Every entry in this file is a machine-learned estimate of what the listed functional would return, not a calculated or measured result. Some random noise has been added.

As for one Sn atom in place of a host Mo atom in the first coordination shell of an extra Mn atom on the monolayer in monolayer MoS2, the pair binding energy (energy of the isolated neutral defects minus that of the neutral pair) with ML-predicted HSE06 comes out at 3.2 eV.
If you need the pair stabilization energy (energy saved by combining two neutral defects into a neutral complex) for a pair of adjacent defects in zinc-blende BAs comprising one Mo atom in place of a host B atom and substitutional Te on the As site, ML-predicted HSE06 gives 2.0 eV.
For reference, the ML-predicted HSE06 complex binding energy (sum of the two neutral formation energies minus that of the neutral pair) for C substituting for Sn directly beside the Li_i defect in SnO (P4/nmm) is about 1.59 eV.
Method: ML-predicted HSE06; property: binding energy (energy released when two neutral defects form a neutral pair); structure: a single B interstitial adjacent to an extra Hf atom between lattice sites in cubic BN; value: 0.3 eV.
The ML-predicted HSE06 pairing energy (isolated neutral defects minus neutral pair, positive if bound) for one Ti atom adsorbed on the sheet and a single Si atom replacing W on neighbouring sites in monolayer WS2 is 3.9 eV.
Turning to the nearest-neighbour configuration of one Sc atom in place of a host Cd atom and the Br-on-Te substitution in zinc-blende CdTe, the ML-predicted HSE06 defect binding energy (pair and separate parts all uncharged, positive means bound) amounts to 0.5 eV.
At the ML-predicted HSE06 level, the pair binding energy (neutral charge states, negative if unbound) for the 1NN complex of a single Li adatom with the P_Mo substitutional defect in monolayer MoS2 is 2.6 eV.
For an adsorbed Na atom immediately neighbouring the Li adatom in monolayer WS2, ML-predicted HSE06 gives the association energy (energy released on pairing, with all species neutral) as about 1.17 eV.
If ML-predicted HSE06 is used for a defect pair in zinc-blende ZnS with Pt at an interstitial site next to an extra Al atom between lattice sites, the resulting pair dissociation energy (energy needed to split the neutral pair into isolated neutral defects) is about 2.14 eV.
Density functional theory with ML-predicted HSE06 puts the pair binding energy (energy of the isolated neutral defects minus that of the neutral pair) for the 1NN complex of substitutional W on the Ga site with interstitial Mn in InGaZnO4 at 0.36 eV.
Question: For HfO2 (Pca21) containing substitutional Br on the O site and interstitial Ru as nearest neighbours, what is the pair binding energy (energy of the isolated neutral defects minus that of the neutral pair) in ML-predicted HSE06? Answer: -0.18 eV.
The ML-predicted HSE06 number for the neutral-pair binding energy (positive when the pair is more stable than its separate neutral parts) of an empty N lattice site immediately neighbouring the Zn-on-Si substitution in β-Si3N4 is 5.2 eV.
Entry for the 1NN complex of Br at a site normally held by S with interstitial Ta in zinc-blende ZnS (remark: all defects neutral): ML-predicted HSE06 binding energy = 0.1 eV.
Using ML-predicted HSE06, we find that the pair binding energy (energy of the isolated neutral defects minus that of the neutral pair) for one S atom in place of a host Sb atom directly beside Cr on the Ga sublattice in zinc-blende GaSb is 0.6 eV.
In the case of a pair of adjacent defects in zinc-blende ZnS comprising the Te-on-S substitution and an interstitial W atom, the pair binding strength (energy by which the neutral pair lies below its separate neutral constituents) from ML-predicted HSE06 is 0.5 eV.
At the ML-predicted HSE06 level, the pair binding energy for the nearest-neighbour configuration of S on the N sublattice and one Ge atom in place of a host B atom in bulk hexagonal BN (remark: all defects neutral) is 3.7 eV.
